Estimated by a model fitted to DFT

formula	theory	interfacial work of separation [J m-2]
CaTi<sub>2</sub>O<sub>4</sub> (010) (Cmcm) with an AlB<sub>2</sub> (0001) (P6/mmm) overlayer	estimated r2SCAN+rVV10	2.58